Crystal & Symmetry & Functional & Elastic stiffness C44 [GPa] \\
\hline
RhAsSe & Pna2$_{1}$, orthorhombic & ML-r2SCAN+rVV10 & 72 \\
LaZnGaAl$_{2}$ & I$\bar{4}$m2, tetragonal & ML-r2SCAN & 52 \\
ZnNiB2 & Pnma & ML-r2SCAN & 97 \\
Hf5RuCo6 & Cmmm & ML-r2SCAN & 89 \\
Mg4InZn & C2/m & ML-r2SCAN & 21 \\
NbZnIn$_{2}$Se$_{4}$ & Pm, monoclinic & ML-r2SCAN & 18 \\
CrO$_{6}$Ga & Fmmm, orthorhombic & ML-r2SCAN & 11 \\
CH3SrN2O & Pbca & ML-r2SCAN+rVV10 & 19 \\